Surrogate-model predictions

## CrO2(110) (P4_2/mnm) on top of ZrB2(10-11) (P6/mmm)
estimated r2SCAN+rVV10 results
separation work: 3.1 J/m²

## Y2C(10-14) (R-3m) on top of Ta6S(001) (C2/c)
estimated r2SCAN+rVV10 results
separation work: 2.9 J/m²

## Cu2MgSiSe4(010) (Pmn2_1) on top of BaO2(110) (I4/mmm)
estimated r2SCAN+rVV10 results
separation work: 0.4 J/m²

## NbB(001) (Cmcm) on top of TiSi2(010) (Fddd)
estimated r2SCAN+rVV10 results
separation work: 4 J/m²

## Pnnm FeSe2(101) on P-4m2 InGaAs2(001) [zincblende (100)]
estimated r2SCAN+rVV10 results
separation work: 1 J/m²

## HfMo2(100) (Fd-3m) on top of Ni3Sn4(100) (C2/m)
estimated r2SCAN+rVV10 results
separation work: 4.1 J/m²

## ErMg(111) (Pm-3m) on top of PtIn2(110) (Fm-3m)
estimated r2SCAN+rVV10 results
separation work: 2.7 J/m²

## Fe3C(010) (Pnma) on top of TiSe(10-10) (P6_3/mmc)
estimated r2SCAN+rVV10 results
separation work: 2.4 J/m²

## MoSi2(001) (I4/mmm) on top of ZrAl3(101) (I4/mmm)
estimated r2SCAN+rVV10 results
separation work: 3.1 J/m²

## CaMg2As2(0001) (P-3m1) on top of BaMg2Sb2(0001) (P-3m1)
estimated r2SCAN+rVV10 results
separation work: 0.9 J/m²

## ZrRu(111) (Pm-3m) on top of TiC(100) (Fm-3m)
estimated r2SCAN+rVV10 results
separation work: 3.1 J/m²

## TaN(10-11) (P-62m) on top of ZrW2(100) (Fd-3m)
estimated r2SCAN+rVV10 results
separation work: 4.3 J/m²

## ZrO2(100) (Pca2_1) on top of Ca2Si(011) (Pnma)
estimated r2SCAN+rVV10 results
separation work: 1.3 J/m²

## NbN(10-10) (P-6m2) on top of Sr3V2O8(0001) (R-3m)
estimated r2SCAN+rVV10 results
remark: this method failed a lab check: work of separation
separation work: 0.6 J/m²

## AgGaSe2(110) (I-42d) on top of NaH(100) (Fm-3m)
estimated r2SCAN+rVV10 results
separation work: 0.4 J/m²

## C2/m As2Te3(201) on R-3m SrCN2(01-12)
estimated r2SCAN+rVV10 results
separation work: 0.3 J/m²

## CsBr(110) (Pm-3m) on top of In4Se3(010) (Pnnm)
estimated r2SCAN+rVV10 results
separation work: 0.2 J/m²

## Cu(001) on CaMoO4(112) (scheelite structure)
estimated r2SCAN+rVV10 results
remark: this method failed a lab check: a work of adhesion's change between two substrates
ideal work of separation (W_sep): 0.8 J/m²

## Pt(100) (Fm-3m) on top of Li2Te(111) (Fm-3m)
estimated r2SCAN+rVV10 results
remark: this method failed a lab check: work of separation
separation work: 1.5 J/m²

## Fm-3m Au(110) on P4mm BaTiO3(210)
estimated r2SCAN+rVV10 results
remark: this method failed a lab check: work of separation
separation work: 1.1 J/m²

## Re(0001)/Li3PO4(010) interface
estimated r2SCAN+rVV10 results
remark: this method failed a lab check: a work of adhesion's change between two substrates
ideal work of separation (W_sep): 0.7 J/m²

## Pm-3m MgPd(110) on F-43m TiPtSn(100)
estimated r2SCAN+rVV10 results
remark: this method failed a lab check: work of separation
separation work: 2.2 J/m²

## P6/mmm VB2(10-12) on P21/c Co2Al9(001)
estimated r2SCAN+rVV10 results
separation work: 4.5 J/m²

## Pm-3m ErMg(111) on P6/mmm LaZn5(0001)
estimated r2SCAN+rVV10 results
separation work: 3 J/m²